Rough figures, taken from calculations and perturbed at random

wurtzite ZnO, vacancy-mediated Cd_Zn (V_Zn partner) in charge state -2 by approximate r2SCAN => energy barrier for diffusion (excluding formation) (in all three dimensions) 1.03 eV